formula; space group; theory; hybrid-DFT (HSE06) adsorption energy for *N [eV]
orthorhombic Ca1 Cu1 Ge1(021) surface; Pnma; an ML model of the study of adsorption in HSE06 (starting from r2SCAN's structures); 0.15